# Learned estimates of DFT results for possibly hypothetical materials (not simulated directly)

* Pm-3m Ti3AlC(111) on Pnma CaTiO3(100): ML-r2SCAN+rVV10 with HSE06 band edges (remark: this method failed a lab check) φ_Bn 0.16 eV
* film of D03 LaMg3(100) on cubic BaSnO3(100), fit 3: ML-r2SCAN+rVV10 with HSE06 band edges (remark: this method failed a lab check) φ_Bn -0.93 eV
* film of tetragonal Sn(110) on cubic NaCl(100): ML-r2SCAN+rVV10 with HSE06 band edges (remark: this method failed a lab check) φ_Bn 3.40 eV
* film of tetragonal TiAlN2(001) [rock salt (100)] on monoclinic SrGa4O7(100): ML-r2SCAN+rVV10 with HSE06 band edges (remark: this method failed a lab check) φ_Bn 0.37 eV